{"formula": "ordered Cs₂SnTe₀.₅S₁.₅", "sg": "Pmn2₁, orthorhombic", "xc": "ML-r2SCAN+rVV10", "elastic stiffness constant C12 [GPa]": 11}
{"formula": "La₂Fe₄Zn₃Al", "sg": "P-4m2, tetragonal", "xc": "ML-DFT-r2SCAN", "elastic stiffness constant C12 [GPa]": 53}
{"formula": "Al₂MnIr₃", "sg": "Cmmm, orthorhombic", "xc": "ML-DFT-r2SCAN", "elastic stiffness constant C12 [GPa]": 131}
{"formula": "Mo₄NbW₃", "sg": "Pmmm, orthorhombic", "xc": "ML-DFT-r2SCAN", "elastic stiffness constant C12 [GPa]": 177}
{"formula": "La4SiSeO2", "sg": "P2/m", "xc": "ML-r2SCAN+rVV10", "elastic stiffness constant C12 [GPa]": 52}
{"formula": "LaScSb₂O₈", "sg": "I-4, tetragonal", "xc": "ML-DFT-r2SCAN", "elastic stiffness constant C12 [GPa]": 136}
{"formula": "Sc₆In₂N", "sg": "P-3m1, trigonal", "xc": "ML-DFT-r2SCAN", "elastic stiffness constant C12 [GPa]": 51}
{"formula": "BaMnP₂O₇", "sg": "P2₁/c, monoclinic", "xc": "ML-r2SCAN+U", "elastic stiffness constant C12 [GPa]": 43}